ML-r2SCAN+rVV10 gives Pd5PtSe12 (C2/m) an electronic DOS at the Fermi energy of 0.233 per eV per atom.
ML-r2SCAN meta-GGA predicts that Ba2Cu3O6 (P2/m) has a Poisson's ratio ν of 0.342.
ML-r2SCAN meta-GGA predicts that CoTaZr (Fmmm) has a spectral reflectance R(λ) at 450 nm of 55.9 %.
ML-r2SCAN meta-GGA gives Hf2InBiTePt (P3m1) a highest polar longitudinal optical phonon frequency of 189 1/cm.
ML-r2SCAN+rVV10 shifted to the HSE06 gap gives CsAgYBr5 (C2/c) a predicted optical absorption onset relative to E_g of 0.241 eV.
ML-r2SCAN+rVV10 predicts that SrCa3La4Bi24 (Cm) has an imaginary dielectric function ε_2(633 nm) of 26.5.
ML-r2SCAN meta-GGA predicts that K3Sr2BiV6 (Pn-3m) has a heat of formation with spin-orbit effects included of 0.15 eV per atom.
ML-r2SCAN meta-GGA predicts that Au2In3La3Rh (P-62m) has an ε_1 at 633 nm of -1.0.
ML-r2SCAN+rVV10 shifted to the HSE06 gap predicts that Ge14H15MgSSn3 (P2_1) has an Abbe's number of 6.7.
ML-r2SCAN+rVV10 predicts that Br6ReV2 (P-3) has a cohesive energy of 3.86 eV per atom.
ML-r2SCAN meta-GGA predicts that BaCrO6SrTa (F-43m) has an electron–LO-phonon coupling constant α_e of 1.92.
ML-r2SCAN meta-GGA predicts that S3Sc8Si (Pm) has an A^U of 0.36.
ML-r2SCAN meta-GGA predicts that GaNaO6Ti2 (C2/c) has an electron DOS mass m_de of 6.4 m_e.
ML-r2SCAN meta-GGA gives AuO4Ta (Imma) an A^U of 4.5.
ML-r2SCAN meta-GGA gives Bi4Nb4Ni4Ta (I4/m) a spectral reflectance R(λ) at 633 nm of 52.4 %.
ML-r2SCAN+U predicts that C2FeO6Sr2 (C2/m) has a hydrostatic pressure coefficient of the energy gap of -34 meV/GPa.
ML-r2SCAN meta-GGA gives LaPdSe (P2_13) a Poisson's ratio ν of 0.391.
ML-r2SCAN meta-GGA gives Ag3LaHfO5 (Fdd2) a predicted E_g^dir of 1.30 eV.
ML-r2SCAN meta-GGA predicts that Ca3Ir2As4 (C2/m) has a mean ε2 over 800–2500 nm (interband only, no Drude term) of 23.2.
ML-r2SCAN+U and HSE06 gives BaMnO6Te (P312) a peak electromechanical coupling k² of the shear thickness mode of 1.8 %.
ML-r2SCAN meta-GGA predicts that Ni2Sn2Th (P4/nmm) has a figure of merit ρλ along the optimal transport axis of 13.8 ×10⁻¹⁶ Ω m².
ML-r2SCAN meta-GGA predicts that ScZnAl (Imm2) has a spectral width of the hyperbolic regime of 0.000 eV.
ML-r2SCAN+rVV10 predicts that amorphous Te34Sb32As9Se25 (remark: a learned potential made the glass) has a mean coordination number ⟨r⟩ of 2.6.
ML-r2SCAN meta-GGA predicts that BeBiO3 (R3) has a strongest infrared line wavenumber of 490 1/cm.